Estimates, from a fitted model

Columns: ML-estimated band gap [electron-volts]; ML-estimated modulus of elasticity [GPa]
Al₀.₉In₀.₁As | 2.22 99
Bi4 O7 Sr1 | 2.82 68
Eu₀.₉₂Ba₀.₀₈Zn₂Sb₂ [P-3m1, No. 164] | 0.44 53
Cs1 F1 O3 Sr1 Te1 | 4.24 43.0
Ba3 Hf2 Mo1 O9 | 1.61 235
Zn₀.₈₁In₀.₁₉S [F-43m, No. 216] | 3.16 77
K3 Nb1 Se4 | 2.52 18.2
Na0.25K0.75SnP [P63mc] | 1.08 47.4
O2 Sb1 Tl1 [R-3m, No. 166] | 2.21 38.1
Cd0.2Sr0.8O | 3.82 136
Ag3 Ba2 K2 S6 | 2.01 43.6
Cu3 Na1 S4 Ti1 | 2.13 54
Ag2 Fe1 Ge1 Se4 | 1.26 43.8
Sn₀.₂In₁.₈FeS₄ | 1.32 63
YNb₀.₉₇Ta₀.₀₃O₄ | 4.64 169
Gd2 In2 O7 Sr1 | 4.37 167
K2Hg3Ge0.16Sn1.84S8 | 2.46 29.7
Ag1 Sc1 Sr1 Te3 | 1.09 53
Ce2 Mn2 O7 | 1.74 178
PdFeS2 | 0.55 75
Nd1 P1 Se1 | 1.09 103
GaSe₀.₅Te₀.₅ | 1.67 42.9
Ba₃NbTe₀.₀₅W₀.₉₅O₈.₅ | 3.70 127
BaNdAlS4 | 3.40 64